Machine-learning estimates, not calculations

Compound; Case; Functional; Remark; Result
α-quartz silica; complex formed by lithium at an interstitial site and vanadium at an interstitial site; surrogate HSE; shallow levels aren't counted; (1+/0) level relative to the valence band maximum 5.15 eV
c-indium oxide; (Ga(In)–Re(In)) defect complex; estimated HSE; -; binding energy Eb (Ga(In)[0] + Re(In)[4+] → (Ga(In)–Re(In))[4+], positive if bound) 0.22 eV